Rough figures, taken from calculations and perturbed at random.

What does approximate hybrid DFT (HSE06) give for the transition level below conduction band (-1/-2) of the C-Cd pair (C_P–Cd_In) in cubic indium phosphide (#216) (remark: C_P–Cd_In can rearrange into a lower defect)? 0.7 eV.
This section concerns a monovacancy in diamond (carbon), whose transition level below conduction band (+2/+1) in approximate hybrid DFT (HSE06) is 4.8 eV.
This section concerns F on O's site next to Mg on Sc's site in cubic Sc2O3 (Ia-3), whose transition level below conduction band (+1/0) in approximate hybrid DFT (HSE06) is 5.18 eV.
Q: What is the approximate hybrid DFT (HSE06) transition level below conduction band (+2/0) for the Sr-vacancy pair (Sr_Hf–V_O) in baddeleyite-type hafnia (remark: the host may rearrange around Sr_Hf–v_O(+2); a lower state of Sr_Hf–v_O(+2) may be missing)? A: 5.05 eV.
Approximate hybrid DFT (HSE06) predicts the transition level below conduction band (0/-1) for Fe on Ga's site next to In on Ga's site in wurtzite GaN (P63mc) to be about 0.50 eV.
For a system consisting of Cl on S's site next to Se on S's site in 2H-MoS2 (P63/mmc) (remark: Cl_S–Se_S(0) has its parts in two layers), the approximate hybrid DFT (HSE06) transition level below conduction band (+1/0) is 0.3 eV.
When the P-vacancy pair (P_Ge–V_O) in alpha-quartz germania (remark: P_Ge–v_O(0) is lower with its parts further apart) is treated with approximate hybrid DFT (HSE06), the transition level below conduction band (0/-1) is about 0.41 eV.
For the Al-Y pair (Al_Zr–Y_Hf) in monoclinic ordered Hf0.5Zr0.5O2 (#7, an ordered alloy) (remark: the host may rearrange around Al_Zr–Y_Hf(+1)), the approximate hybrid DFT (HSE06) transition level below conduction band (+1/0) is about 5.43 eV.
The approximate hybrid DFT (HSE06) data give the transition level below conduction band (0/-1) for Li on the Al site in alpha-aluminum oxide as 6.38 eV.
For S on O's site next to interstitial N in monoclinic HfO2 (P21/c) (remark: S_O–N_i(+5) can rearrange into a lower defect; S_O–N_i(+5) may not be converged; S_O–N_i(+3) can rearrange into a lower defect; S_O–N_i can rearrange into a lower defect; a level of S_O–N_i may be missing), we find the approximate hybrid DFT (HSE06) transition level below conduction band (+5/+3) to be 4.70 eV.
Note that the approximate hybrid DFT (HSE06) transition level below conduction band (+1/0) for the Sr-Sr pair (Sr_La–Sr_La) in hexagonal lanthana (remark: the host may rearrange around Sr_La–Sr_La(+1); a lower state of Sr_La–Sr_La(+1) may be missing; the host may rearrange around Sr_La–Sr_La(0)) is 4.81 eV.
The predicted transition level below conduction band (-1/-2) for Nb on Zr's site next to interstitial F in monoclinic ZrO2 (P21/c) (remark: Nb_Zr–F_i can rearrange into a lower defect), using approximate hybrid DFT (HSE06), is 1.0 eV.
If approximate hybrid DFT (HSE06) is used for Al on La's site next to interstitial O in hexagonal La2O3 (P-3m1), the resulting transition level below conduction band (+1/0) is 4.55 eV.
In approximate hybrid DFT (HSE06), the transition level below conduction band (-1/-3) associated with the Y-vacancy pair (Y_Al–V_Al) in corundum (aluminum oxide) (remark: Y_Al–v_Al can rearrange into a lower defect) is 6.51 eV.
The value we adopt for the approximate hybrid DFT (HSE06) transition level below conduction band (+3/+2) of the Mn-vacancy pair (Mn_Ga–V_N) in wurtzite gallium nitride is about 2.9 eV.
